a-B–Zr–O–N (31.4 at.% B, 8.9 at.% Zr, 49.6 at.% O and 10.2 at.% N); ML-DFT-r2SCAN (remark: a learned potential made the glass); static dielectric constant: 7.48
InPaO4 (Pnma); ML-DFT-r2SCAN; hole mass: 1.64 m_e
monoclinic Co₁₇Fe₆Ga₂Al₅U₈(001) surface (P2/m, #10); an ML model of the study of adsorption in HSE06 (starting from r2SCAN's structures); adsorption energy of S by HSE06: -2.55 eV
Rb2VSe2S (P1); ML-r2SCAN+rVV10 (remark: without LO-TO splitting); top optical phonon: 468 cm-1
triclinic HAu₂SeCl (P1̄, #2); ML-r2SCAN+rVV10; mean electron mass: 0.38 m_e
TiN(001) bonded to CoSi(110); ML-r2SCAN+rVV10 (remark: this method failed a lab check); work of separation: 1.66 J/m²
monoclinic FeAs₄ (P2₁/c, #14), Fe–As antisite pair, charge: 0; ML-DFT-r2SCAN; energy to exchange two nearby atoms: 3.24 eV
Lu2IrZn (Fm-3m), (100) surface; ML-DFT-r2SCAN; surface energy: 1.52 J/m2
Tl2CdGeSe4 (I-42m); ML-r2SCAN and r2SCAN+rVV10; static permittivity: 24.5
AuPb₃/ZnS(110); ML-DFT-r2SCAN; interface energy: 0.56 J/m²
Ba2ZnSnTe5 (Cmc21); ML-DFT-HSE06; predicted band gap: 0.00 eV
monoclinic Sr₂SiS₄ (P2₁/m, #11), H interstitial defect; ML-DFT-HSE06 (remark: further charges may be stable); transition level above valence band (+1/0): 2.23 eV
tetragonal Sn₂ZnMgAs₄ (I4̄, #82), As vacancy defect; ML-DD-RSH-CAM (remark: further charges may be stable); transition level above valence band (0/-1): 0.71 eV
cubic AlIr₂Ti₃O (Fd3̄m, #227), neutral O vacancy defect, under oxygen-rich conditions; ML-DFT-r2SCAN; defect formation energy: 5.78 eV
monoclinic WTa₁₂O₃₃ (C2, #5), neutral O vacancy defect, under oxygen-rich conditions; ML-DFT-r2SCAN; defect formation energy: 4.98 eV
crystalline Ba3MoN4 on amorphous ZrO2; ML-DFT-r2SCAN (remark: a learned potential made the glass); unrelaxed work of separation: 2.37 J/m²
orthorhombic MnCdO₂ (Cmcm, #63), Vac_{Cd} migration, ion charge: 2, path: the easiest; ML-HSE06 on a learned potential's paths; migration barrier: 0.55 eV
K4Tl3CoP3S12 (C2221); ML-DD-r2SCANH with spin-orbit coupling; predicted band gap: 3.21 eV
CuNi gate electrode on a-Al₂O₃; ML-DFT-r2SCAN (remark: a learned potential made the glass); unrelaxed work of separation: 1.27 J/m²
cubic MoNiCaBaO₆(110) surface (F4̄3m, #216); ML-DFT-r2SCAN; ionization energy: 5.64 eV
cubic RbBr(110)/trigonal CaMg₂N₂(0001) heterojunction; ML-r2SCAN+rVV10 with HSE06 band edges; valence offset (film less substrate): -3.43 eV
Ni(001) bonded to Pt₂Si(101); ML-r2SCAN+rVV10 (remark: this method failed a lab check); work of separation: 3.43 J/m²
junction between Zn₀.₃₁₂₅Cd₀.₂₅Mg₀.₄₃₇₅S and InAs on a (001) GaAs substrate; ML-HSE06+SOC (remark: this method failed a lab check); hole barrier from the first layer into the second: -2.13 eV
TcMg6Ir (C2/m), (001) surface; ML-RPBE; adsorption energy of OH by RPBE: -1.42 eV